ML estimates for known or invented materials (not calculations)

* Ta3Hf on a-Al2O3, interfacial oxygen 2 nm⁻²: ML-DFT (r2SCAN) (remark: a learned potential made the glass) unrelaxed work of separation 3.00 J/m²
* Sr3Tc on a-HfO2: ML-DFT (r2SCAN) (remark: a learned potential made the glass) unrelaxed work of separation 2.61 J/m²
* Zr on a-Al2O3, interfacial oxygen 4.5 nm⁻²: ML-DFT (r2SCAN) (remark: a learned potential made the glass) unrelaxed work of separation 2.91 J/m²
* Cu3Ag on a-ZrO2, interfacial oxygen 4.5 nm⁻²: ML-DFT (r2SCAN) (remark: a learned potential made the glass) unrelaxed work of separation 2.75 J/m²
* crystalline V3HfN4 on a-ZrO2: ML-DFT (r2SCAN) (remark: a learned potential made the glass) unrelaxed work of separation 2.18 J/m²
* TaV on a-Al2O3: ML-DFT (r2SCAN) (remark: a learned potential made the glass) unrelaxed work of separation 3.13 J/m²
* Al3Sb on a-Al2O3: ML-DFT (r2SCAN) (remark: a learned potential made the glass) unrelaxed work of separation 1.41 J/m²
* crystalline TaW on a-ZrO2: ML-DFT (r2SCAN) (remark: a learned potential made the glass) unrelaxed work of separation 3.58 J/m²
* crystalline Mo3Ti on amorphous HfO2: ML-DFT (r2SCAN) (remark: a learned potential made the glass) unrelaxed work of separation 2.92 J/m²
* crystalline TaZrN2 on a-HfO2, interfacial oxygen 2 nm⁻²: ML-DFT (r2SCAN) (remark: a learned potential made the glass) unrelaxed work of separation 2.37 J/m²
* Re3Cr on amorphous ZrO2: ML-DFT (r2SCAN) (remark: a learned potential made the glass) unrelaxed work of separation 3.03 J/m²
* crystalline Mo3Mg on a-Al2O3: ML-DFT (r2SCAN) (remark: a learned potential made the glass) unrelaxed work of separation 2.35 J/m²
* crystalline HfVN2 on a-Al2O3, interfacial oxygen 4.5 nm⁻²: ML-DFT (r2SCAN) (remark: a learned potential made the glass) unrelaxed work of separation 3.93 J/m²
* largely disordered Be3Pt on a-SiO2: ML-DFT (r2SCAN) (remark: a learned potential made the glass) unrelaxed work of separation 2.12 J/m²
* BiY on a-ZrO2: ML-DFT (r2SCAN) (remark: a learned potential made the glass) unrelaxed work of separation 2.07 J/m²
* ZrMg on amorphous Al2O3: ML-DFT (r2SCAN) (remark: a learned potential made the glass) unrelaxed work of separation 1.89 J/m²
* crystalline Rh3Ti on a-ZrO2: ML-DFT (r2SCAN) (remark: a learned potential made the glass) unrelaxed work of separation 2.92 J/m²
* largely disordered Sb3Mo on a-HfO2, interfacial oxygen 7 nm⁻²: ML-DFT (r2SCAN) (remark: a learned potential made the glass) unrelaxed work of separation 2.24 J/m²
* Co3Al on a-Al2O3, interfacial oxygen 4.5 nm⁻²: ML-DFT (r2SCAN) (remark: a learned potential made the glass) unrelaxed work of separation 2.55 J/m²
* crystalline Hf3NbC4 on amorphous ZrO2: ML-DFT (r2SCAN) (remark: a learned potential made the glass) unrelaxed work of separation 2.09 J/m²
* BaZr on a-ZrO2: ML-DFT (r2SCAN) (remark: a learned potential made the glass) unrelaxed work of separation 2.87 J/m²
* crystalline IrTi on a-HfSiO4: ML-DFT (r2SCAN) (remark: a learned potential made the glass) unrelaxed work of separation 2.80 J/m²
* MgZn on a-HfO2, interfacial oxygen 4.5 nm⁻²: ML-DFT (r2SCAN) (remark: a learned potential made the glass) unrelaxed work of separation 3.51 J/m²
* Mg3Hf on a-ZrO2, interfacial oxygen 2 nm⁻²: ML-DFT (r2SCAN) (remark: a learned potential made the glass) unrelaxed work of separation 3.00 J/m²